Estimated by a model fitted to DFT

With estimated HSE06, we obtain for a complex of a P_Hf substitution and S replacing an O atom in HfZrO4 in Pc (an ordered alloy) a defect-pair binding energy for P_Hf(+1) + S_O(+2) → P_Hf–S_O(+3) of 1.49 eV.